Machine-learning estimates, not calculations

When Be at a site normally held by Zn paired with substitutional As on the O site at nearest-neighbour distance in wurtzite ZnO is calculated with estimated HSE06 (remark: shallow levels aren't counted), the transition level above valence band (+4/+3) is 0.15 eV.

When a complex of an iron atom at an interstitial site and an iron interstitial in 4H-SiC is calculated with ML-HSE06 (remark: shallow levels aren't counted), the transition level above valence band (+1/0) is 2.16 eV.

We ran ML-HSE06 on a complex of interstitial Cr and N at an interstitial site at nearest-neighbour separation in monoclinic HfO2 (remark: shallow levels aren't counted) and found that its energy of the +3/+2 transition above the valence band top is 1.8 eV.

When the Be_i defect in the first coordination shell of a single Mg atom replacing Sn in rutile SnO2 is calculated with ML-predicted HSE06 (remark: shallow levels aren't counted), the +1/0 ionization level above the VBM is 0.35 eV.

We ran ML-predicted HSE06 on a F atom occupying an O site next to substitutional Mg on the Y sublattice in cubic Y2O3 (space group Ia-3) (remark: shallow levels aren't counted) and found that its transition level above valence band (+1/0) is 0.62 eV.

We ran ML-predicted HSE06 on the B_Ti substitutional defect and C at a site normally held by O on neighbouring sites in tetragonal SrTiO3 (space group I4/mcm) (remark: shallow levels aren't counted) and found that its transition level above valence band (+3/+1) is 2.91 eV.

When a complex of an interstitial Ni atom and Sc on the Zr sublattice at nearest-neighbour separation in monoclinic ZrO2 is calculated with ML-HSE06 (remark: shallow levels aren't counted), the transition level above valence band (+3/+2) is 0.18 eV.

When the Ti_Si-Be_i complex in beta-Si3N4 (space group P63/m) is calculated with surrogate HSE06 (remark: shallow levels aren't counted), the transition level above valence band (-1/-2) is 5.11 eV.

When interstitial Cr next to interstitial Mn in zinc-blende GaAs is calculated with surrogate HSE06 (remark: shallow levels aren't counted), the transition level for +3/+2 relative to the VBM is 0.03 eV.

When As on the Si sublattice directly beside the I-on-O substitution in α-quartz SiO2 is calculated with ML-HSE06 (remark: shallow levels aren't counted), the transition level for +2/+1 relative to the VBM is 2.58 eV.

When the H_i defect next to the Co_i defect in wurtzite GaN is calculated with ML-estimated HSE06 (remark: shallow levels aren't counted), the thermodynamic +3/+2 level above the valence band is 0.64 eV.

When Br in place of one O atom paired with In on the O site in cubic In2O3 is calculated with ML-estimated HSE06 (remark: shallow levels aren't counted), the ε(+1/0) referenced to the valence band edge is 1.94 eV.

We ran ML-estimated HSE06 on the Cu_i-Fe_i complex in cubic ZnSe (remark: shallow levels aren't counted) and found that its transition level above valence band (+2/+1) is 1.18 eV.

We ran estimated HSE06 on a B_Zr substitution next to Be at a Zr site in HfZrO4 (space group Pc) (an ordered alloy) (remark: shallow levels aren't counted) and found that its energy of the 0/-1 transition above the valence band top is 1.38 eV.

We ran ML-estimated HSE06 on a nearest-neighbor pair of interstitial H and a Sc_Mg substitution in MgO (space group Fm-3m) (remark: shallow levels aren't counted) and found that its transition level above valence band (+2/0) is 4.06 eV.

We ran ML-predicted HSE06 on Fe at a site normally held by B with one O atom in an interstitial position as its nearest neighbour in cubic BN (remark: shallow levels aren't counted) and found that its -2/-3 level, VBM-referenced is 5.44 eV.

When a complex of Ba substituting for Ga and a Cl_O substitution in β-Ga2O3 is calculated with ML-HSE06 (remark: shallow levels aren't counted), the energy of the +1/0 transition above the valence band top is 0.96 eV.

We ran ML-predicted HSE06 on In substituting for Hf directly beside one H atom in an interstitial position in hafnon, HfSiO4 (remark: shallow levels aren't counted) and found that its position of the +1/0 level above the VBM is 0.05 eV.

We ran estimated HSE06 on sulfur in place of one oxygen atom paired with a tantalum atom occupying a lanthanum site in rhombohedral LaAlO3 (remark: shallow levels aren't counted) and found that its transition level above valence band (0/-1) is 4.93 eV.

We ran ML-HSE06 on Mg on Si's site next to P on Si's site in zinc-blende SiGe (space group F-43m) (an ordered alloy) (remark: shallow levels aren't counted) and found that its transition level above valence band (0/-1) is 0.1 eV.

We ran surrogate HSE06 on a V_La vacancy beside Fe in place of one La atom in hexagonal La2O3 (remark: shallow levels aren't counted) and found that its -4/-6 charge-state transition energy above the VBM is 5.09 eV.

We ran ML-HSE06 on interstitial Li next to interstitial N in bromellite (BeO) (remark: shallow levels aren't counted) and found that its position of the 0/-2 level above the VBM is 6.67 eV.

We ran ML-HSE06 on the As_Al-Sc_Al pair in wurtzite AlN (space group P63mc) (remark: shallow levels aren't counted) and found that its transition level for 0/-2 relative to the VBM is 4.86 eV.

We ran estimated HSE06 on Cl substituting for O beside a B atom occupying an Al site in α-Al2O3 (remark: shallow levels aren't counted) and found that its thermodynamic +1/-1 level above the valence band is 6.68 eV.

We ran estimated HSE06 on Na at an interstitial site adjacent to C at an interstitial site in Si-I (remark: shallow levels aren't counted) and found that its location of ε(0/-1) above the valence band edge is 1.09 eV.